{"compound": "Cr(110)/KBr(001)", "method": "ML-r2SCAN+rVV10", "remark": "this method failed a lab check", "work of adhesion (at most twice the metal's surface energy) [J/m²]": 0.491}